Crystal & Symmetry & Method & Remark & top zone-centre optical mode [cm⁻¹] \\
\hline
CuGe$_{2}$BP$_{4}$ & I$\bar{4}$2m, #121 & ML-HSE06+D3 & without LO-TO splitting & 657 \\
ScGaTeO$_{6}$ & P$\bar{3}$1c, #163 & ML-r2SCAN & without LO-TO splitting & 751 \\
Ni$_{5}$Ta$_{3}$O$_{12}$ & R3c, #161 & ML-r2SCAN & without LO-TO splitting & 813 \\
Mg$_{3}$SeCl$_{4}$ & Pna2$_{1}$, #33 & ML-r2SCAN & without LO-TO splitting & 356 \\
CaSi & P$\bar{6}$2m, #189 & ML-r2SCAN+rVV10 & without LO-TO splitting & 400 \\
FePdOSe & P4/nmm, #129 & ML-r2SCAN & without LO-TO splitting & 540 \\
TeW$_{6}$Se$_{10}$S & P$\bar{1}$, #2 & ML-r2SCAN+rVV10 & without LO-TO splitting & 372 \\
V$_{8}$AlC$_{4}$ & I4/m, #87 & ML-r2SCAN & without LO-TO splitting & 723 \\